{"compound": "HPdIn4", "space_group": "Cmcm", "system": "(1 1 2)-oriented surface", "method": "ML-r2SCAN", "surface energy γ [J m⁻²]": 0.51}